Surrogate-model predictions

[ML-HSE06] wurtzite aluminium nitride in P6₃mc, lithium substituting for aluminum neighboring arsenic substituting for nitrogen (LiAl–AsN) (remark: shallow levels aren't counted): charge-state transition level (0/+) referenced to the VBM = 1.93 eV
[ML-estimated r2SCAN] Cu2O in Pn-3m, Ga migration by the interstitial mechanism, cuprite, charge +1: migration barrier = 0.41 eV
[surrogate HSE06] wurtzite gallium mononitride in P6₃mc, gallium vacancy defect neighboring tungsten substituting for gallium (VGa–WGa): binding energy (W_{Ga}•• + Vac_{Ga}× ⇌ (W_{Ga}–Vac_{Ga})••, energy cost of separating the pair) = 2.06 eV
[ML-estimated r2SCAN] titanium(IV) oxide in P4₂/mnm, diffusion of interstitial molybdenum, rutile, 2+ charge state: migration barrier = 1.67 eV
[ML-predicted HSE06] yttrium aluminium garnet in Ia3̄d, diffusion of interstitial cobalt, garnet, 2+ charge state: migration barrier = 0.72 eV
[surrogate HSE06] zinc-blende SiGe in F4̄3m, lithium in an interstitial position neighboring sulfur substituting for silicon (Liᵢ–S_{Si}), chemically ordered alloy: binding energy (S_{Si}× + Liᵢ• + 2 e⁻ ⇌ (S_{Si}–Liᵢ)′, energy cost of separating the pair) = 0.63 eV
[surrogate HSE06] zinc-blende cadmium(II) telluride, iodine substituting for tellurium neighboring chlorine substituting for tellurium (ITe–ClTe): binding energy (EF at the CBM, energy cost of separating the pair) = -0.13 eV
[ML-estimated HSE06] HfZrO4 in Pc, In on Hf's site next to Zn on Hf's site, an ordered alloy (remark: shallow levels aren't counted): charge-state transition level (-/0) referenced to the VBM = 0.95 eV
[estimated HSE06] θ-aluminum(III) oxide in C2/m, chromium in an interstitial position neighboring fluorine substituting for oxygen (Crᵢ–F_{O}) (remark: shallow levels aren't counted): charge-state transition level (2+/3+) referenced to the VBM = 2.05 eV
[ML-estimated HSE06] c-diindium trioxide, titanium substituting for indium neighboring titanium substituting for indium (TiIn–TiIn): binding energy (neutral defects, energy cost of separating the pair) = -0.25 eV
[ML-estimated HSE06] tin(IV) oxide in P4₂/mnm, diffusion of interstitial tantalum, rutile, 1+ charge state: migration barrier = 1.51 eV
[ML-predicted HSE06] ceria (ceric oxide), manganese in an interstitial position neighboring manganese in an interstitial position (Mnᵢ–Mnᵢ): binding energy (Mnᵢ× + Mnᵢ× ⇌ (Mnᵢ–Mnᵢ)×, energy cost of separating the pair) = 0.91 eV
[ML-HSE06] zircon-type hafnium(IV) silicate, phosphorus substituting for silicon neighboring boron substituting for hafnium (PSi–BHf) (remark: shallow levels aren't counted): charge-state transition level (2-/0) referenced to the VBM = 5.63 eV
[ML-HSE06] monoclinic HfO2 in P21/c, Si on Hf's site next to interstitial Li: binding energy (neutral defects, energy cost of separating the pair) = 1.8 eV
[ML-predicted HSE06] zinc-blende AlAs in F-43m, S on As's site next to interstitial F: binding energy (EF at midgap, energy cost of separating the pair) = 0.65 eV
[ML-r2SCAN] carborundum in F4̄3m, diffusion of interstitial hafnium, 3C, 2+ charge state: migration barrier = 1.91 eV
[estimated HSE06] carbon in Fd3̄m, manganese in an interstitial position neighboring a native carbon interstitial (Mnᵢ–Cᵢ) (remark: shallow levels aren't counted): charge-state transition level (-/0) referenced to the VBM = 4.21 eV
[estimated HSE06] c-elemental silicon, copper in an interstitial position neighboring copper in an interstitial position (Cuᵢ–Cuᵢ): binding energy (EF at the CBM, energy cost of separating the pair) = 0.63 eV
[estimated r2SCAN] zirconium(IV) silicate in I4₁/amd, diffusion of interstitial antimony, zircon-type, 5+ charge state: migration barrier = 1.99 eV
[ML-predicted HSE06] 2H-tungsten(IV) selenide in P6₃/mmc, nitrogen substituting for selenium neighboring lanthanum substituting for tungsten (NSe–LaW): binding energy (neutral defects, energy cost of separating the pair) = 0.96 eV
[ML-estimated HSE06] molybdenite (moly disulfide) in P6₃/mmc, phosphorus substituting for molybdenum neighboring beryllium substituting for molybdenum (PMo–BeMo): binding energy (EF at midgap, energy cost of separating the pair) = 0.06 eV
[ML-predicted r2SCAN] gallium monophosphide in F4̄3m, Vac_{Ga}-mediated Re_{Ga} diffusion, zinc-blende, 1- charge state: migration barrier = 2.42 eV
[surrogate HSE06] tungsten(IV) sulfide in P6₃/mmc, diffusion of interstitial arsenic, bulk 2H, 1- charge state: migration barrier = 1.1 eV
[ML-estimated r2SCAN] trisilicon tetranitride in P6₃/m, diffusion of interstitial boron, β-phase, neutral charge state: migration barrier = 1.08 eV
[ML-HSE06] zinc-blende GaAs in F-43m, vacancy of Ga next to interstitial Co (remark: shallow levels aren't counted): charge-state transition level (2-/-) under the CBM = 0.98 eV
[ML-HSE06] indium gallium zinc oxide in P2/m, sodium substituting for gallium neighboring magnesium substituting for gallium (NaGa–MgGa), chemically ordered alloy (remark: shallow levels aren't counted): charge-state transition level (2-/-) referenced to the VBM = 1.17 eV
[surrogate HSE06] scandium sesquioxide in Ia3̄, Vac_{O}-mediated S_{O} diffusion, bixbyite, 2+ charge state: migration barrier = 1.95 eV
[ML-estimated r2SCAN] Y2O3 in Ia-3, S migration by the vacancy mechanism, bixbyite, on O's site, paired with a vacancy of O, charge +2: migration barrier = 1.92 eV
[ML-predicted HSE06] zinc-blende ZnS, sulfur vacancy defect neighboring gallium substituting for zinc (VS–GaZn) (remark: shallow levels aren't counted): charge-state transition level (-/0) referenced to the VBM = 2.75 eV
[surrogate HSE06] alpha-quartz silicon(IV) oxide, tellurium substituting for oxygen neighboring tin substituting for silicon (TeO–SnSi) (remark: shallow levels aren't counted): charge-state transition level (+/2+) referenced to the VBM = 1.22 eV
[ML-predicted HSE06] c-boron monoarsenide, tungsten substituting for boron neighboring an arsenic antisite on the boron site (WB–AsB): binding energy (As_{B}× + W_{B}• ⇌ (As_{B}–W_{B})•, energy cost of separating the pair) = 0.46 eV
[ML-estimated HSE06] β-Ga2O3 in C2/m, As on O's site next to Zr on Ga's site (remark: shallow levels aren't counted): charge-state transition level (+/2+) referenced to the VBM = 2.1 eV